Predictions of a model fitted to DFT for possibly hypothetical materials:

Y2Si (space group Imma, No. 74) was studied in ML-DFT (r2SCAN), where its estimated electronic band gap equals 0.00 eV.